amorphous Te85Ta15 oxynitride with 9% N | ML-r2SCAN (remark: a learned potential made the glass) | ΔE_form -1.57 eV/atom
Mn3O5(OH) in I-4m2 | ML-HSE06 | static dielectric constant 12.3
CrB contact on InP(110) | ML-r2SCAN | specific interface energy γ_i 1.92 J/m²
hexagonal W2MoSe6 in P-6m2, F incorporated on the Se sublattice | ML-HSE06 (remark: further charges may be stable) | transition level ε(-1/0) measured from the VBM 1.51 eV
Ga0.875Al0.125As–Ga0.9375In0.0625As heterointerface, coherently strained to (001)-oriented Al0.125Ga0.875P | ML-HSE06 + spin-orbit coupling (remark: this method failed a lab check) | conduction band lineup (In0.0625Ga0.9375As measured from Al0.125Ga0.875As) -0.11 eV
K3Rb8TeRh3Cl24 in Fm-3m, at 300 K | ML-r2SCAN+rVV10 | isotopically pure lattice thermal conductivity 0.40 W/m-K
Ba2CeO4 in Pbam | ML-r2SCAN | valence-band hole effective mass 3.7 m_0
orthorhombic BLaSb2 in Pmc21 | ML-HSE06 | estimated energy gap 0.00 eV
tetragonal AgCuCdSiTe4 in I-4, vacancy on the Cu sublattice | ML-r2SCAN+rVV10 with HSE06 band edges (remark: further charges may be stable) | transition level ε(-1/0) measured from the VBM 0.03 eV
amorphous Zr54La46 oxynitride with 25% N | ML-r2SCAN (remark: a learned potential made the glass) | static k value 26.5
Ga–Sb–Te–Se glass (5 at.% Ga, 43 at.% Sb, 16 at.% Te and 36 at.% Se) | ML-r2SCAN+rVV10 (remark: a learned potential made the glass) | mass density (ρ) 5.48 g/cm^3
NdZnGa3 in I4mm | ML-r2SCAN | plasma frequency 4.17 eV